* sodium lanthanum gold oxide (NaLa4AuO8) (Cmmm): ML-r2SCAN shear elastic modulus 49 GPa
* calcium aluminum silicide (Ca4AlSi3) (Pmm2): ML-r2SCAN shear elastic modulus 39.0 GPa
* Cu2CrSiS4 (I-42m): ML-r2SCAN shear elastic modulus 30.8 GPa
* protactinium niobium silver phosphide (Pa8Nb4AgP) (P-31m): ML-r²SCAN+rVV10 shear elastic modulus 48.2 GPa
* TaTi7Zn7Ni7Pd7 (I-4m2): ML-r2SCAN shear elastic modulus 49 GPa
* intermetallic MgSc6Fe13Mo4 (R-3m): ML-r2SCAN shear elastic modulus 65 GPa
* Ca5In2GaSi2Ge4Pt6 (P-6m2): ML-r2SCAN shear elastic modulus 37.9 GPa
* Ag2CuPTe4 (I-4): ML-r²SCAN+rVV10 shear elastic modulus 14.0 GPa